Surrogate-model predictions

Fd-3m TiW(111) [bcc (111)] on F-43m ZnTe(111)A; surrogate r²SCAN+rVV10 (remark: this method failed a lab check: work of separation); work of separation: 2.74 J/m²
HfSi(210) on top of CrB(111); surrogate r²SCAN+rVV10; work of separation: 3.34 J/m²
Y(0001) deposited on β-NaFeO2-type LiGaO2(100); surrogate r²SCAN+rVV10 (remark: this method failed a lab check: a work of adhesion's change between two substrates); work of separation: 2.7 J/m²
Cmmm Nb5B6(010) on P4/n SrBr2(001); surrogate r²SCAN+rVV10 (remark: this method failed a lab check: work of separation); work of separation: 0.86 J/m²